Values estimated by a neural network for real and hypothetical materials (not calculations):

NaSbO3/SrHf0.75Sn0.25O3 on KTa0.5Sb0.5O3(001) by an ML model of a dielectric-dependent hybrid+SOC (remark: this method failed a lab check) → ΔEc (SrHf0.75Sn0.25O3 relative to NaSbO3) 3.79 eV
interface of SrZrxSn1−xO3 (x = 0.25) with YInO3 on Ba0.5Sr0.5Zr0.75Sn0.25O3(001) by an ML model of a dielectric-dependent hybrid+SOC (remark: this method failed a lab check) → ΔEc (YInO3 relative to SrZr0.25Sn0.75O3) 0.15 eV
interface of β-AlxIn1−xGaO3 (x = 0.75) with β-(AlxIn1−x)2O3 (x = 0.75) on β-Al1.25Ga0.75O3(001) by an ML model of a dielectric-dependent hybrid+SOC (remark: this method failed a lab check) → ΔEc (β-Al1.5In0.5O3 relative to β-Al0.75In0.25GaO3) 0.34 eV
interface of Ca0.5Pb0.5Zr0.5Hf0.5O3 with SrHfO3 on SrSnO3(001) by an ML model of a dielectric-dependent hybrid+SOC (remark: this method failed a lab check) → ΔEc (SrHfO3 relative to Ca0.5Pb0.5Zr0.5Hf0.5O3) 0.43 eV
CaSnO3/Y0.5Bi0.5GaO3 on PbTiO3(001) by an ML model of a dielectric-dependent hybrid+SOC (remark: this method failed a lab check) → ΔEc (Y0.5Bi0.5GaO3 relative to CaSnO3) 0.93 eV
interface of KTaxNb1−xO3 (x = 0.5) with BaTiO3 on LaScO3(001) by an ML model of a dielectric-dependent hybrid+SOC (remark: this method failed a lab check) → ΔEc (BaTiO3 relative to KTa0.5Nb0.5O3) 0.12 eV
interface of PbZrxTi1−xO3 (x = 0.75) with SrZrO3 on SrZr0.5Sn0.5O3(001) by an ML model of a dielectric-dependent hybrid+SOC (remark: this method failed a lab check) → ΔEc (SrZrO3 relative to PbZr0.75Ti0.25O3) 1.39 eV
SrHfO3/PbHf0.5Ge0.5O3 on KNbO3(001) by an ML model of a dielectric-dependent hybrid+SOC (remark: this method failed a lab check) → ΔEc (PbHf0.5Ge0.5O3 relative to SrHfO3) -2.07 eV
interface of BaZrxTi1−xO3 (x = 0.5) with CaHfxSn1−xO3 (x = 0.25) on SrTiO3(001) by an ML model of a dielectric-dependent hybrid+SOC (remark: this method failed a lab check) → ΔEc (CaHf0.25Sn0.75O3 relative to BaZr0.5Ti0.5O3) 1.06 eV
interface of β-Al1.25In0.25Ga0.5O3 with β-(AlxGa1−x)2O3 (x = 0.25) on β-Al0.75Ga1.25O3(−201) by an ML model of a dielectric-dependent hybrid+SOC (remark: this method failed a lab check) → ΔEc (β-Al0.5Ga1.5O3 relative to β-Al1.25In0.25Ga0.5O3) -0.40 eV
interface of β-Al0.25In0.5Ga1.25O3 with β-Ga2O3 on β-Al0.5Ga1.5O3(001) by an ML model of a dielectric-dependent hybrid+SOC (remark: this method failed a lab check) → ΔEc (β-Ga2O3 relative to β-Al0.25In0.5Ga1.25O3) 0.26 eV
CaSnO3/SrHfO3 on SmScO3(001) by an ML model of a dielectric-dependent hybrid+SOC (remark: this method failed a lab check) → ΔEc (SrHfO3 relative to CaSnO3) 1.87 eV
interface of β-Al0.25In0.5Ga1.25O3 with β-(InxGa1−x)2O3 (x = 0.125) on β-Al0.5In0.25Ga1.25O3(010) by an ML model of a dielectric-dependent hybrid+SOC (remark: this method failed a lab check) → ΔEc (β-In0.25Ga1.75O3 relative to β-Al0.25In0.5Ga1.25O3) 0.06 eV
interface of LaAlO3 with SrZrxSn1−xO3 (x = 0.25) on SrHfO3(001) by an ML model of a dielectric-dependent hybrid+SOC (remark: this method failed a lab check) → ΔEc (SrZr0.25Sn0.75O3 relative to LaAlO3) -0.37 eV
interface of PbHfxSn1−xO3 (x = 0.25) with La0.5Bi0.5Al0.25Sc0.75O3 on BiAlO3(001) by an ML model of a dielectric-dependent hybrid+SOC (remark: this method failed a lab check) → ΔEc (La0.5Bi0.5Al0.25Sc0.75O3 relative to PbHf0.25Sn0.75O3) 0.48 eV
interface of β-Al0.25In0.25Ga1.5O3 with β-(InxGa1−x)2O3 (x = 0.25) on β-Al1.25In0.25Ga0.5O3(−201) by an ML model of a dielectric-dependent hybrid+SOC (remark: this method failed a lab check) → ΔEc (β-In0.5Ga1.5O3 relative to β-Al0.25In0.25Ga1.5O3) -0.29 eV
interface of β-Ga2O3 with β-(AlxGa1−x)2O3 (x = 0.625) on β-Al0.75In0.5Ga0.75O3(−201) by an ML model of a dielectric-dependent hybrid+SOC (remark: this method failed a lab check) → ΔEc (β-Al1.25Ga0.75O3 relative to β-Ga2O3) 0.98 eV
interface of β-(InxGa1−x)2O3 (x = 0.125) with β-Al1.25In0.5Ga0.25O3 on β-Al0.25In0.25Ga1.5O3(−201) by an ML model of a dielectric-dependent hybrid+SOC (remark: this method failed a lab check) → ΔEc (β-Al1.25In0.5Ga0.25O3 relative to β-In0.25Ga1.75O3) 0.69 eV
SrTiO3/Sr0.5Pb0.5Zr0.25Sn0.75O3 on Ba0.5Sr0.5TiO3(001) by an ML model of a dielectric-dependent hybrid+SOC (remark: this method failed a lab check) → ΔEc (Sr0.5Pb0.5Zr0.25Sn0.75O3 relative to SrTiO3) 1.18 eV
interface of PbTiO3 with NaTaxNb1−xO3 (x = 0.25) on Ba0.5Ca0.5HfO3(001) by an ML model of a dielectric-dependent hybrid+SOC (remark: this method failed a lab check) → ΔEc (NaTa0.25Nb0.75O3 relative to PbTiO3) -0.12 eV
PbHf0.75Sn0.25O3/KTa0.5Nb0.5O3 on PbHf0.75Sn0.25O3(001) by an ML model of a dielectric-dependent hybrid+SOC (remark: this method failed a lab check) → ΔEc (KTa0.5Nb0.5O3 relative to PbHf0.75Sn0.25O3) -1.08 eV
La0.5Y0.5InO3/SrSnO3 on BaZrO3(001) by an ML model of a dielectric-dependent hybrid+SOC (remark: this method failed a lab check) → ΔEc (SrSnO3 relative to La0.5Y0.5InO3) -1.38 eV
interface of β-AlxIn1−xGaO3 (x = 0.5) with β-(AlxGa1−x)2O3 (x = 0.375) on β-AlGaO3(001) by an ML model of a dielectric-dependent hybrid+SOC (remark: this method failed a lab check) → ΔEc (β-Al0.75Ga1.25O3 relative to β-Al0.5In0.5GaO3) 0.83 eV
interface of β-(AlxGa1−x)2O3 (x = 0.75) with β-Al1.25In0.5Ga0.25O3 on β-Al1.25Ga0.75O3(001) by an ML model of a dielectric-dependent hybrid+SOC (remark: this method failed a lab check) → ΔEc (β-Al1.25In0.5Ga0.25O3 relative to β-Al1.5Ga0.5O3) -1.05 eV